Approximate values from a learned model for materials that may not exist.

[ML-r2SCAN+rVV10 with HSE06 band edges] Al₄SbN₃ in #215, native N interstitial (Nᵢ) (remark: further charges may be stable): transition level above valence band (0/-1) = 0.60 eV
[ML-r2SCAN with HSE06 band edges] Al₂CS in #115, Cr substitutional on Al (Cr_Al) (remark: further charges may be stable): transition level above valence band (0/-1) = 1.58 eV
[ML-DD-RSH-CAM] SrMgSbF in #129, Li substitutional on Mg (Li_Mg) (remark: further charges may be stable): transition level above valence band (0/-1) = 0.03 eV
[ML-DD-RSH-CAM] Li₂CdSnS₄ in #31, N substitutional on S (N_S) (remark: further charges may be stable): transition level above valence band (0/-1) = 2.22 eV